Estimates for ideal, clean interfaces

Task: estimate the estimated r2SCAN+rVV10 result for rhombohedral NaYS2(10-14) with a monoclinic Ni3Sn4(100) overlayer (remark: this method failed a lab check: work of separation).
Answer: work of separation (WoS) 1.39 J/m²